Approximate values from a learned model for materials that may not exist (not first-principles results):

compound, symmetry, theory, P-wave velocity V_P [km/s]
orthorhombic FeZrF7, Immm, ML-r²SCAN+U, 6.37
triclinic C16H11Br4CsO6, P-1, ML-r²SCAN+rVV10, 2.88
orthorhombic Ba2Zn2Au, Immm, ML-DFT-r2SCAN, 2.51
monoclinic Mg4Zn4Te5S2O, P2, ML-r²SCAN+rVV10, 4.32
tetragonal BaRh6Ge2, P4/mmm, ML-DFT-r2SCAN, 4.36
K3USn2Se6, C2/m, ML-r²SCAN+rVV10, 3.32
orthorhombic BaNiOSe, Cmcm, ML-DFT-r2SCAN, 4.12
HfAuSn, F-43m, ML-DFT-r2SCAN, 3.58
tetragonal BaSrZn2Al2, P4mm, ML-DFT-r2SCAN, 3.76
tetragonal Zn3Ga4, I4/mmm, ML-DFT-r2SCAN, 3.61
tetragonal MgPdPt, P4/nmm, ML-DFT-r2SCAN, 4.29
tetragonal Y6V2Bi12Pd11Rh3Au2, P4/mmm, ML-DFT-r2SCAN, 3.66
YFe2In20, Fd-3m, ML-DFT-r2SCAN, 3.32
tetragonal ZnCu8, I4/mmm, ML-DFT-r2SCAN, 5.02
monoclinic AgAuZn4, C2/m, ML-DFT-r2SCAN, 3.71
Y2SbAs, P-4m2, ML-r²SCAN+rVV10, 4.82
triclinic Be4O3(SeO4), P1, ML-DFT-r2SCAN, 7.08
tetragonal Li2CuSnS4, I-4, ML-DFT-r2SCAN, 4.58
trigonal Mg2Pt3S8, P3, ML-DFT-r2SCAN, 3.92
orthorhombic ScIr3B4, Cmcm, ML-DFT-r2SCAN, 5.97
monoclinic Pd5C3Bi, C2/c, ML-DFT-r2SCAN, 4.21
tetragonal NbAlPd6, I4/mmm, ML-DFT-r2SCAN, 5.25
Hf4Ti12Co3Ge4Pd, Cmmm, ML-DFT-r2SCAN, 5.34
monoclinic Ir2Cu2Ga3, C2/m, ML-DFT-r2SCAN, 4.50
tetragonal Cs4RbAu4, I4/m, ML-DFT-r2SCAN, 2.07
trigonal La2AlAs2Pt, P3, ML-DFT-r2SCAN, 4.18
orthorhombic ZrCoN2, Amm2, ML-DFT-r2SCAN, 7.06
monoclinic Cs3Ag2Ge2, C2/m, ML-DFT-r2SCAN, 2.33
cubic MgPdPtAl, F-43m, ML-DFT-r2SCAN, 4.58
Mg3In3Ga7, Cmmm, ML-DFT-r2SCAN, 3.47
orthorhombic Au5InP2, Immm, ML-DFT-r2SCAN, 3.14
Rh3Ga, Pmmn, ML-DFT-r2SCAN, 5.46